| Compound | Space group | System | Theory | Remark | Result |
|---|---|---|---|---|---|
| CaNi5B3Ir2 | P-3m1 | - | ML-r²SCAN | - | E_f -0.32 eV atom⁻¹ |
| hexagonal strontium(0001)/hexagonal tungsten carbide (10-10) stack | - | - | ML-r2SCAN+rVV10 | this method failed a lab check | ideal work of separation 2.57 J m-2 |
| La2O2Se | P-3m1 | - | ML-HSE06 | - | predicted energy band gap 3.34 eV |
| boron nitride (BN) | P63mc | interstitial Pd | an ML model of the study of a defect (r2SCAN, against HSE06's band edges) | further charges may be stable | mid-gap defect formation energy in the most favourable chemical-potential limit 8.67 eV |
| SrVO3/indium phosphide (110) | - | - | ML-r²SCAN | - | interfacial energy γ 0.00 J m-2 |
| Zn2PdO4 | Imma | - | ML-r²SCAN | - | low-frequency dielectric constant 12.6 |
| Ti4MoC5 | R-3m | - | ML-r²SCAN | - | bulk elastic modulus 288 GPa |
| Na2Sb4O7 | C2/c | - | ML-r2SCANh | - | high-frequency dielectric constant 3.69 |
| Sr7CdGa16Te16S16 (100) | P2 | - | ML-r²SCAN | - | γ_surf 0.40 J m-2 |
| SrCaNp2O8 | P2/c | - | ML-r²SCAN | without LO-TO splitting | top zone-centre optical mode 759 cm⁻¹ |
| orthorhombic titanium digermanide (010)/orthorhombic disilicon dinitride oxide (010) stack | - | - | ML-r2SCAN+rVV10 | this method failed a lab check | ideal work of separation 1.72 J m-2 |
| Nd4Lu4SbP7 | F-43m | - | ML-r2SCAN+rVV10 | - | α_V/3 at 300 K 9.1 ppm/°C |
| trigonal tin diselenide (0001)/trigonal gallium phosphate (10-12) interface | - | - | ML-r2SCAN+rVV10 with HSE06 band edges | - | VBO (film relative to the substrate) 2.69 eV |
| Pm-3m SrTiO3(100) on Fm-3m K2Pt(110), fit 2 | - | - | ML-r2SCAN+rVV10 | this method failed a lab check | ideal work of separation 1.14 J m-2 |
| SbAsTe3 | R3m | - | ML-r²SCAN | - | bulk elastic modulus 25.1 GPa |
| non-crystalline Zr–Nb–O (16 at.% Zr, 14.8 at.% Nb and 69.1 at.% O) | - | - | ML-r2SCAN with HSE06's shift | a learned potential made the glass; this method failed a lab check | predicted Tauc gap 4.32 eV |